Estimates from a network trained on simulations for possibly hypothetical materials (not simulated directly)

[ML-r2SCAN+rVV10 with HSE06 band edges] aluminum(111)/ML tin monoxide (remark: this method failed a lab check): electron barrier = 1.57 eV
[ML-r2SCAN with HSE06 band edges] SnGe3O8 (space group Immm), N on O's site, in the growth that favours it most (remark: further charges may be stable): formation energy with Fermi level in mid gap = 2.54 eV
[ML-r2SCAN+rVV10 with HSE06 band edges] cubic ScPt(110) on cubic lead selenide (100) (remark: this method failed a lab check): electron barrier = -0.30 eV
[ML-r²SCAN] amorphous Mo86Al14 (remark: a learned potential made the glass): formation energy = 0.22 eV/atom
[ML-r²SCAN] (131)-oriented Ti₅Sn₂H₈ surface (space group Cmmm): work function = 4.08 eV
[ML-r2SCAN+rVV10] amorphous Te₀.₆₃Al₀.₂₁Se₀.₁₆ (remark: a learned potential made the glass): formation energy = -0.22 eV/atom
[ML-r2SCAN+rVV10] (011)-oriented In₃SbTe₂ surface (space group Immm): work function = 4.41 eV
[ML-HSE06+SOC] In₀.₃₁₂₅Ga₀.₆₈₇₅As₀.₆₈₇₅P₀.₃₁₂₅/aluminum phosphide heterojunction, strained to GaP (110) (remark: this method failed a lab check): hole barrier from the first layer into the second = 1.34 eV